Estimates for ideal, clean interfaces

[estimated r²SCAN+rVV10] monoclinic TaTe2 (20-1) covered by tetragonal MoO2 (100): work per unit area to separate the interface into two free surfaces = 0.35 J/m2
[estimated r²SCAN+rVV10] Au (001)/Na2O (110) interface (remark: this method failed a lab check: a work of adhesion's change between two substrates): reversible work per unit area to separate the interface into two free surfaces = 1.12 J/m2
[estimated r²SCAN+rVV10] stannite Ag2ZnSnS4 (001) covered by α-Al (100) (remark: this method failed a lab check: work of separation): work per unit area to separate the interface into two free surfaces = 1.01 J/m2
[estimated r²SCAN+rVV10] Fm-3m YB12(111) on Pm-3m HoTl(110): work per unit area to separate the interface into two free surfaces = 3.2 J/m2